# Output of a DFT surrogate (not calculations)

According to ML-DFT (r2SCAN), LaBi7Pt7Rh3 (Cmcm) has a states at Fermi level of 0.57 per eV per atom.

According to ML-DFT (PBEsol), SnTi$_2$O$_2$ (I4/mmm, tetragonal) has a states at Fermi level of 0.7 per eV per atom.

According to ML-DFT (r2SCAN), GaIr$_6$Ti$_5$ (P4/mmm, tetragonal) has a states at Fermi level of 0.7 per eV per atom.

According to ML-r2SCAN+rVV10, FeAu$_2$AsTe$_2$ (P1, triclinic) has a states at Fermi level of 0.32 per eV per atom.